Formula & Symmetry & Case & Method & Remark & Result \\
\hline
amorphous Ba12Se58Ga30 & - & - & ML-r²SCAN+rVV10 & a learned potential made the glass & Young's modulus 30.2 GPa \\
Au$_4$Ge$_3$La$_4$Si$_3$ & P$\bar{6}$m2 & - & ML-r²SCAN & - & shear modulus G 45.8 GPa \\
CaSiSr & F$\bar{4}$3m & temperature: 300 & ML-r²SCAN+rVV10 & - & κ$_L$ (avg., isotopically pure, 300 K, r2SCAN-BTE) 6.2 W m⁻¹ K⁻¹ \\
K$_2$Pd$_3$(SO$_4$)$_3$(OH)$_2$·2H$_2$O & Cmc2$_1$ & - & ML-r²SCAN+U & - & hole effective mass 11.0 m_0 \\
BW$_4$ & P$\bar{4}$m2 & - & ML-r²SCAN & - & plasma energy ħω_p 4.45 eV \\
NaSn & I4$_1$/amd & - & ML-r²SCAN & - & estimated energy band gap 0.00 eV \\
Y3GaAg3AuS8 & Imm2 & (100) surface & ML-RPBE & - & ΔE_H (RPBE) 0.36 eV \\
film of cubic RbF (100) on α-Co$_2$Si (001) & - & - & ML-r²SCAN+rVV10 & this method failed a lab check & ideal work of separation 0.54 J/m² \\